Machine-learning estimates (not simulated directly)

crystal & space group & system & theory & remark & result \\
\hline
Ge1 S2 Se2 Sr2 & Pc, No. 7 & - & ML-r2SCAN and r2SCAN+rVV10 & - & static ε$_{r}$ 12.4 \\
amorphous Si78Al14P8 oxide & - & - & ML-r2SCAN+rVV10 & a learned potential made the glass & ΔE$_{f}$ -2.93 eV/atom \\
(001)-oriented Al1 K3 P2 surface & C2/c, No. 15 & from the bulk band edges & ML-HSE06 hybrid DFT & - & valence band maximum below the vacuum level 2.65 eV \\
amorphous Ga47Si32Te21 & - & - & ML-r2SCAN+rVV10 & a learned potential made the glass & elastic modulus 69 GPa \\
Nb5As4 & I4/m & (100) surface & ML-r2SCAN meta-GGA & - & workfunction 4.27 eV \\
Nb6 O1 & P$\bar{3}$1c, No. 163 & O hopping between interstitial positions, path: the easiest & ML-r2SCAN on a learned potential's paths & - & E$_{m}$ 1.72 eV \\
InW on Al$_{2}$O$_{3}$, interfacial oxygen 2 nm⁻² & - & - & ML-r2SCAN meta-GGA & a learned potential made the glass; this method failed a lab check & Φ$_{m}$,eff 4.40 eV \\
Mn1 Rh1 Sc1 Y1 & F$\bar{4}$3m, No. 216 & - & ML-r2SCAN meta-GGA & - & bulk modulus K 89 GPa \\
Cr1 Mg1 O4 & P$\bar{1}$, No. 2 & vacancy-mediated O self-diffusion, ion charge: -2, path: the easiest & ML-r2SCAN on a learned potential's paths & - & E$_{m}$ 0.78 eV \\
Ca2 Nb1 O6 V1 & I4/m, No. 87 & - & ML-HSE06 hybrid DFT & - & electronic dielectric constant 4.80 \\
(110)-oriented chalcopyrite-ordered In$_{0.5}$Ga$_{0.5}$As surface & - & from the bulk band edges & ML-r2SCAN+rVV10 & - & valence band maximum below the vacuum level 5.09 eV \\
cubic Li$_{2}$S (110)/cubic Ge (110) & - & - & ML-r2SCAN+rVV10 with HSE06 band edges & - & band offset VBM(Li$_{2}$S) − VBM(Ge) -3.07 eV \\
Ba2LaLi3O6 & R-3m & - & ML-r2SCAN meta-GGA & - & shear modulus 32.8 GPa \\
(0001)-oriented Al1 O3 Sb1 surface & P6$_{3}$22, No. 182 & - & ML-r2SCAN+rVV10 & - & valence band maximum below the vacuum level 5.47 eV \\
Ag(111) on NaTaO3(120) (orthorhombic perovskite structure) & - & - & ML-r2SCAN+rVV10 with HSE06 band edges & - & electron Schottky barrier 0.12 eV \\
Cu2 Y3 Zn9 & Immm, No. 71 & - & ML-r2SCAN meta-GGA & - & shear modulus 43.7 GPa \\
(001)-oriented Cu4 Zn3 surface & Cmme, No. 67 & - & ML-RPBE & - & RPBE adsorption energy of H 0.09 eV \\
glassy Sb$_{40}$Ga$_{12}$Ti$_{42}$Se$_{6}$ & - & - & ML-r2SCAN+rVV10 & a learned potential made the glass & elastic modulus 69 GPa \\
monolayer SnSe/HfTe$_{2}$ & - & - & ML-r2SCAN+rVV10 with HSE06 band edges & this method failed a lab check & electron Schottky barrier 1.44 eV \\
Cu9 Ni1 Sc6 Si10 & R$\bar{3}$m, No. 166 & - & ML-r2SCAN meta-GGA & - & bulk modulus K 128 GPa \\
PbSn$_{0.5}$Ti$_{0.5}$O$_{3}$–AgNbO$_{3}$ heterointerface grown on PbHfO$_{3}$(001) & - & - & an ML model of a dielectric-dependent hybrid + spin-orbit coupling & this method failed a lab check & band offset VBM(PbSn$_{0.5}$Ti$_{0.5}$O$_{3}$) − VBM(AgNbO$_{3}$) -0.05 eV \\
B$_{2}$H$_{7}$C$_{2}$NO$_{3}$ & P1, No. 1 & - & ML-r2SCAN meta-GGA & - & direction-averaged coefficient of linear thermal expansion (CLTE) at room temperature 18.8 ×10⁻⁶ K⁻¹ \\
K3 Na2 O6 Re1 & C2/m, No. 12 & Ba$_{K}$ center & ML-HSE06 hybrid DFT & further charges may be stable & (1+/0) charge transition level above the VBM 3.06 eV \\
amorphous Mn38Co27B15P20 & - & - & ML-r2SCAN meta-GGA & a learned potential made the glass; the modulus is about 15% above a fully relaxed glass's & elastic modulus 158 GPa \\